Estimated by a model fitted to DFT

formula & space group & system & theory & remark & result \\
\hline
ordered Hf$_{0.5}$Zr$_{0.5}$O$_2$ & Pc & pair made of antisite oxygen on the zirconium sublattice and hafnium-site lanthanum, alloy in an ordered configuration & ML-DFT-HSE06 & - & binding energy (positive if they attract) (La_Hf(-1) + O_Zr(-3) → La_Hf–O_Zr(-4)) 0.61 eV \\
rutile (titanium dioxide) & - & pair made of titanium-site tungsten and titanium-site strontium & ML-DFT-HSE06 & - & binding energy (positive if they attract) (Sr_Ti(-2) + W_Ti(+2) → Sr_Ti–W_Ti(0)) 0.34 eV \\
sapphire (aluminum oxide) & - & pair made of oxygen-site phosphorus and oxygen-site fluorine & ML-estimated DFT-HSE06 & shallow levels aren't counted & transition level above valence band (+1/0) 3.17 eV \\
monoclinic zirconium dioxide & P2$_1$/c & pair made of zirconium-site phosphorus and zirconium-site molybdenum & ML-estimated DFT-HSE06 & shallow levels aren't counted & transition level above valence band (+1/-1) 4.08 eV \\
diamond cubic Si & Fd-3m & Ag on Si's site next to interstitial Mn & ML-DFT-HSE06 & - & binding energy (positive if they attract) (Ag_Si(-1) + Mn_i(0) → Ag_Si–Mn_i(-1)) 1.85 eV \\
ZnSe & F-43m & W migration by the interstitial mechanism, zinc-blende, charge +1 & surrogate DFT-r2SCAN & - & migration barrier 0.98 eV \\
cubic gallium arsenide & - & pair made of gallium-site scandium and gallium-site indium & estimated DFT-HSE06 & - & binding energy (positive if they attract) (In_Ga(0) + Sc_Ga(0) → In_Ga–Sc_Ga(0)) -0.01 eV \\
diamond (carbon) & - & pair made of an interstitial manganese atom and a substitutional palladium atom & ML-predicted DFT-HSE06 & shallow levels aren't counted & transition level above valence band (0/-1) 3.98 eV \\
monoclinic hafnia & P2$_1$/c & pair made of an interstitial nickel atom and hafnium-site niobium & estimated DFT-HSE06 & shallow levels aren't counted & transition level above valence band (0/-1) 4.45 eV \\
diamond-cubic germanium & - & pair made of an interstitial chromium atom and a substitutional carbon atom & ML-predicted DFT-HSE06 & - & binding energy (positive if they attract) (Fermi level at the valence band's top) 0.06 eV \\
wurtzite GaN & P63mc & C on Ga's site next to interstitial Cr & ML-estimated DFT-HSE06 & - & binding energy (positive if they attract) (Fermi level at the valence band's top) 0.19 eV \\
bixbyite indium(III) oxide & Ia$\bar{3}$ & pair made of an interstitial nitrogen atom and an interstitial iron atom & ML-estimated DFT-HSE06 & shallow levels aren't counted & transition level above valence band (+1/0) 2.49 eV \\
wurtzite aluminum nitride & P6$_3$mc & pair made of aluminum-site carbon and nitrogen-site arsenic & ML-estimated DFT-HSE06 & - & binding energy (positive if they attract) (between neutral defects) 2.31 eV \\
zinc oxide & P6$_3$mc & interstitial indium diffusion, wurtzite, charge state +3 & ML-DFT-r2SCAN & - & migration barrier 1.13 eV \\
yttria & Ia$\bar{3}$ & niobium–vacancy pair moving on the yttrium sublattice, bixbyite, charge state -1 & ML-DFT-r2SCAN & - & migration barrier 3.28 eV \\
sinoite (disilicon dinitride oxide) & - & pair made of an interstitial fluorine atom and nitrogen-site tellurium & surrogate DFT-HSE06 & shallow levels aren't counted & transition level above valence band (+2/+1) 0.44 eV \\
zinc-blende Si$_{0.5}$Ge$_{0.5}$ & - & pair made of germanium-site beryllium and silicon-site boron, alloy in an ordered configuration & estimated DFT-HSE06 & shallow levels aren't counted & transition level above valence band (-1/-2) 0.21 eV \\
magnesium oxide & Fm$\bar{3}$m & interstitial arsenic diffusion, rock-salt, charge state +1 & surrogate DFT-r2SCAN & - & migration barrier 1.03 eV \\
ZnTe & F-43m & Fe migration by the vacancy mechanism, zinc-blende, on Zn's site, paired with a vacancy of Zn, charge 0 & surrogate DFT-HSE06 & - & migration barrier 1.4 eV \\
low quartz (silica) & - & pair made of an interstitial sodium atom and an interstitial sodium atom & ML-DFT-HSE06 & shallow levels aren't counted & transition level above valence band (+2/0) 5.13 eV \\
4H-silicon carbide & - & pair made of silicon-site hafnium and silicon-site germanium & ML-predicted DFT-HSE06 & - & binding energy (positive if they attract) (Ge_Si(0) + Hf_Si(0) → Ge_Si–Hf_Si(0)) -0.06 eV \\
tin dioxide & P4$_2$/mnm & interstitial bromine diffusion, rutile, charge state -1 & ML-predicted DFT-HSE06 & - & migration barrier 0.42 eV \\
zinc-blende gallium antimonide & - & pair made of an interstitial beryllium atom and gallium-site copper & surrogate DFT-HSE06 & - & binding energy (positive if they attract) (Cu_Ga(-2) + Be_i(+2) → Cu_Ga–Be_i(0)) 1.4 eV \\
calcium fluoride & Fm$\bar{3}$m & interstitial platinum diffusion, fluorite-type, charge state +2 & surrogate DFT-r2SCAN & - & migration barrier 2.17 eV \\